Estimated by a model fitted to DFT

crystal	space group	system	method	result
HfO2	Pca21	vacant Hf site as a nearest neighbour of W at a site normally held by Hf	estimated HSE06	reaction energy gain for W_Hf(+2) + v_Hf(-1) → W_Hf–v_Hf(+1) 0.82 eV
diamond cubic Si	Fd-3m	Se on Si's site next to interstitial Cr	ML-estimated HSE06	binding energy (positive if they attract) (Fermi level at mid-gap) 0.54 eV
Cu2O	Pn-3m	Mg-on-Cu substitution immediately neighbouring the Cd_Cu substitutional defect	surrogate HSE06	fixed-charge binding energy (q = +1) 0.35 eV
α-quartz SiO2	P3221	interstitial Li next to interstitial Na	ML-HSE06	binding energy for all-neutral constituents 3.48 eV
4H-SiC	-	Ge_Si-La_Si complex	ML-predicted HSE06	binding energy for E_F pinned at the valence band's top 0.03 eV
wurtzite GaN	-	first-neighbour pair formed by an extra Be atom between lattice sites and Sn on the Ga sublattice	estimated HSE06	E_B (neutral) 0.06 eV
hexagonal La2O3	-	single Hf atom replacing La next to substitutional C on the O site	estimated HSE06	association energy for C_O(+4) + Hf_La(+1) → C_O–Hf_La(+5) 0.59 eV
α-Al2O3	R-3c	Y_Al-Fe_i complex	surrogate HSE06	binding energy (positive if they attract) (Y_Al(0) + Fe_i(+3) → Y_Al–Fe_i(+3)) 0.29 eV
β-Si3N4	-	B on Si's site next to Sn on Si's site	ML-HSE06	defect-pair binding energy for B_Si(0) + Sn_Si(0) → B_Si–Sn_Si(0) 0.32 eV
diamond-cubic Ge	-	Be on Ge's site next to I on Ge's site	ML-predicted HSE06	binding energy associated with Be_Ge(-2) + I_Ge(+2) → Be_Ge–I_Ge(0) 1.53 eV
2H-WSe2	-	complex of a Mg_W substitution and a Na atom occupying a W site	ML-estimated HSE06	stabilization energy of the pair in Mg_W(-2) + Na_W(-1) → Mg_W–Na_W(-3) 0.59 eV
molybdenite (MoS2)	P63/mmc	O substituting for S in the first coordination shell of Ag substituting for Mo	ML-predicted HSE06	fixed-charge binding energy for Ag_Mo(-2) + O_S(0) → Ag_Mo–O_S(-2) 0.47 eV
rutile GeO2	-	1NN complex of the H_i defect with the Cu interstitial	estimated HSE06	binding energy, neutral complex from neutral partners 0.74 eV
ZrSiO4	I41/amd	complex of substitutional Ni on the Zr site and Na occupying one Si site at nearest-neighbour separation	ML-estimated HSE06	binding energy of the +1 complex 1.7 eV
cubic Y2O3	Ia-3	Mg_Y-Mn_i pair	ML-estimated HSE06	binding energy (positive if they attract) (Mg_Y(-1) + Mn_i(+1) → Mg_Y–Mn_i(0)) 0.89 eV
zinc-blende ZnS	F-43m	complex of an interstitial F atom and the F_S substitutional defect at nearest-neighbour separation	surrogate HSE06	fixed-charge binding energy (q = 0) 1.5 eV
monoclinic ZrO2	P21/c	Be on Zr's site next to Sr on Zr's site	ML-estimated HSE06	fixed-charge binding energy (q = -2) 1.71 eV
β-Ga2O3	-	In on the Ga site next to a Na atom occupying a Ga site	ML-HSE06	stabilization energy of the pair in In_Ga(0) + Na_Ga(-2) → In_Ga–Na_Ga(-2) -0.01 eV
hafnon (HfSiO4)	-	Cu on Si's site next to a vacancy of O	estimated HSE06	charge-neutral pair binding energy 6.33 eV
wurtzite AlN	-	complex of As in place of one Al atom and a S atom occupying a N site	estimated HSE06	complex binding energy, As_Al(0) + S_N(+1) → As_Al–S_N(+1) 0.69 eV
Hf0.5Zr0.5O2 in hafnia's polar orthorhombic form, with Hf and Zr in alternate (001) planes	-	one Li atom in place of a host Hf atom next to Sb on the Hf sublattice	ML-predicted HSE06	E_B (neutral) 3.54 eV
zinc-blende GaAs	-	B occupying one Ga site with one S atom in place of a host As atom as its nearest neighbour	surrogate HSE06	fixed-charge binding energy (q = +1) -0.27 eV
bixbyite In2O3	Ia-3	Be on In's site next to interstitial O	surrogate HSE06	energy gain upon Be_In(0) + O_i(+1) → Be_In–O_i(+1) 1.77 eV
SiGe, ordered as zinc blende (the real alloy is random)	-	single Cr atom replacing Si next to Ni at an interstitial site	ML-predicted HSE06	binding energy (positive if they attract) (Cr_Si(0) + Ni_i(0) → Cr_Si–Ni_i(0)) 0.32 eV
tetragonal SrTiO3	I4/mcm	vacancy of O next to interstitial Cu	surrogate HSE06	binding energy at E_F = the conduction band's bottom 0.2 eV
hexagonal BN	-	substitutional Cu on the B site paired with substitutional Br on the N site at nearest-neighbour distance	estimated HSE06	complex binding energy for total charge -2 1.8 eV
wurtzite ZnO	P63mc	1NN complex of substitutional C on the O site with a single H interstitial	estimated HSE06	binding energy for all-neutral constituents 1.97 eV
rhombohedral perovskite LaAlO3	-	substitutional Al on the O sublattice paired with Ca at a La site	ML-HSE06	pair binding energy for a Fermi level at the conduction band's bottom 0.13 eV
MgO	Fm-3m	Mn_i-Mn_i pair	ML-HSE06	binding energy of the complex formed via Mn_i(+2) + Mn_i(+3) → Mn_i–Mn_i(+5) -1.54 eV
anatase TiO2	I41/amd	substitutional B on the Ti site as a nearest neighbour of interstitial Ni	ML-HSE06	pair binding energy (B_Ti(-1) + Ni_i(+2) → B_Ti–Ni_i(+1)) 1.04 eV
ZB InP	-	extra H atom between lattice sites in the first coordination shell of a single Na atom replacing In	surrogate HSE06	binding energy of the pair in charge state 0 1.08 eV
GaInO4Zn	P2/m	vanadium interstitial complexed with an Y substitutional on Zn, modeled as an ordered alloy	ML-predicted hybrid DFT (HSE06)	E_b (neutral pair from neutral constituents, positive = bound) 0.26 eV